Within ML-DFT-r2SCAN, Er₃Fe₂Ge₄ [C2/m] is found to have a transverse wave speed cT of 2.4 km/s.

A scandium monovacancy in YScSe₃ [P2₁/m] (in the growth that favours it most) was studied in ML-r2SCAN+rVV10 with HSE06 band edges (remark: further charges may be stable), where its formation energy in the +1 charge state with the Fermi level at the valence band maximum equals 2.0 eV.